Machine-learning estimates, not calculations

ML-predicted r²SCAN+rVV10 predicts that P2/c InTaO4(010) on Pnma BaCl2(001) has a work per unit area to separate the interface into two free surfaces of 0.67 J m-2.
ML-predicted r²SCAN+rVV10 gives orthorhombic V2C(010) grown on cubic KI(110) (remark: this method failed a lab check: work of separation) a work per unit area to separate the interface into two free surfaces of 0.83 J m-2.
ML-predicted r²SCAN+rVV10 gives cubic ZnCr2O4(110) grown on orthorhombic LaYO3(100) a work per unit area to separate the interface into two free surfaces of 2.66 J m-2.
ML-predicted r²SCAN+rVV10 predicts that cubic LaSn3(111) grown on monoclinic TaAs2(20-1) has a work per unit area to separate the interface into two free surfaces of 1.6 J m-2.
ML-predicted r²SCAN+rVV10 gives cubic ScSe(100) grown on cubic TiRu(100) a work per unit area to separate the interface into two free surfaces of 2.62 J m-2.
ML-predicted r²SCAN+rVV10 predicts that orthorhombic CuSe2(010) grown on cubic InP(110) (remark: this method failed a lab check: work of separation) has a work per unit area to separate the interface into two free surfaces of 0.49 J m-2.
ML-predicted r²SCAN+rVV10 gives Pnnm Pd2B(110) on I4/mmm La2BiO2(101) a work per unit area to separate the interface into two free surfaces of 1.66 J m-2.
ML-predicted r²SCAN+rVV10 predicts that R-3m LiCoO2(10-14) on F-43m HfPdSn(100) has a work per unit area to separate the interface into two free surfaces of 1.47 J m-2.
ML-predicted r²SCAN+rVV10 predicts that cubic TiTc(100) grown on cubic CsPbBr3(110) (remark: this method failed a lab check: work of separation) has a work per unit area to separate the interface into two free surfaces of 1.17 J m-2.
ML-predicted r²SCAN+rVV10 gives hexagonal NiAs(10-10) grown on trigonal Ge2As2Te5(0001) (remark: this method failed a lab check: work of separation) a work per unit area to separate the interface into two free surfaces of 0.42 J m-2.
ML-predicted r²SCAN+rVV10 gives Ca(001) bonded to Si-ended RuSi(111) (caesium chloride type) (remark: this method has passed no lab check, and failed one on pairs that react) a reversible work per unit area to separate the interface into two free surfaces of 2.86 J m-2.
ML-predicted r²SCAN+rVV10 gives P4/nmm TaMoN(001) on Pnma PdGe(111) a work per unit area to separate the interface into two free surfaces of 1.65 J m-2.
ML-predicted r²SCAN+rVV10 predicts that Cmcm TiSi2(010) on Pnma YAlO3(001) (remark: this method failed a lab check: work of separation) has a work per unit area to separate the interface into two free surfaces of 1.72 J m-2.
ML-predicted r²SCAN+rVV10 predicts that hexagonal Hf(0001) grown on orthorhombic RbO(011) (remark: this method failed a lab check: work of separation) has a work per unit area to separate the interface into two free surfaces of 0.5 J m-2.
ML-predicted r²SCAN+rVV10 gives tetragonal ZrO2(101) grown on trigonal Ge2Sb2Te5(0001) a work per unit area to separate the interface into two free surfaces of 0.37 J m-2.
ML-predicted r²SCAN+rVV10 gives orthorhombic Ti3B4(001) grown on rhombohedral NiS(10-11) a work per unit area to separate the interface into two free surfaces of 3.39 J m-2.
ML-predicted r²SCAN+rVV10 gives P63/mmc Tc(0001) on Fm-3m Ag(100) a work per unit area to separate the interface into two free surfaces of 2.95 J m-2.
ML-predicted r²SCAN+rVV10 predicts that orthorhombic ZrGe2(001) grown on tetragonal TaRu(101) has a work per unit area to separate the interface into two free surfaces of 3.7 J m-2.
ML-predicted r²SCAN+rVV10 gives orthorhombic Ti2Se(100) grown on cubic CdS(110) (remark: this method failed a lab check: work of separation) a work per unit area to separate the interface into two free surfaces of 2.13 J m-2.
ML-predicted r²SCAN+rVV10 predicts that cubic LaZn(110) grown on monoclinic SrBi2O4(100) (remark: this method failed a lab check: work of separation) has a work per unit area to separate the interface into two free surfaces of 1.41 J m-2.
ML-predicted r²SCAN+rVV10 gives tetragonal CrO2(100) grown on cubic BaS(100) (remark: this method failed a lab check: work of separation) a work per unit area to separate the interface into two free surfaces of 1.13 J m-2.
ML-predicted r²SCAN+rVV10 predicts that I4/mmm La2BiO2(101) on P-62m Pt2Ge(10-10) has a work per unit area to separate the interface into two free surfaces of 1.85 J m-2.
ML-predicted r²SCAN+rVV10 gives orthorhombic CrB4(101) grown on hexagonal Ho(10-10) a work per unit area to separate the interface into two free surfaces of 3.83 J m-2.
ML-predicted r²SCAN+rVV10 gives cubic NdHg(110) grown on cubic SrTiO3(110) (remark: this method failed a lab check: work of separation) a work per unit area to separate the interface into two free surfaces of 1.97 J m-2.